Approximate values: calculated results with some random noise added.

The predicted pairing energy for neutral pair from neutral constituents (isolated defects minus complex) for a germanium–vacancy defect pair (Ge_Ga–Vac_Ga) in monoclinic gallia (remark: v_Ga can rearrange into a lower defect), using approximate HSE06, is 3.4 eV.
Q: What is the approximate HSE06 pairing energy for neutral pair from neutral constituents (isolated defects minus complex) for a vacancy–hydrogen defect pair (Vac_O–H_i) in bixbyite indium sesquioxide (Ia-3) (remark: the atom fills the vacancy)? A: about 0.8 eV.
Method: approximate HSE06; property: pairing energy for neutral pair from neutral constituents (isolated defects minus complex); structure: a carbon–gallium defect pair (C_O–Ga_Al) in α-aluminium oxide (R-3c); value: about 0.5 eV.
What does approximate HSE06 give for the pairing energy for neutral pair from neutral constituents (isolated defects minus complex) of a carbon–silicon defect pair (C_As–Si_Ga) in ZB gallium(III) arsenide? 1.68 eV.
Density functional theory with approximate HSE06 puts the pairing energy for neutral pair from neutral constituents (isolated defects minus complex) for Cu on Ga's site next to Se on As's site in zinc-blende GaAs (F-43m) at 1.7 eV.
Estimated pairing energy for neutral pair from neutral constituents (isolated defects minus complex) for a sulfur–scandium defect pair (S_O–Sc_Hf) in monoclinic hafnium dioxide (P2_1/c) (remark: a level of S_O–Sc_Hf may be missing) (approximate HSE06): about 1.63 eV.
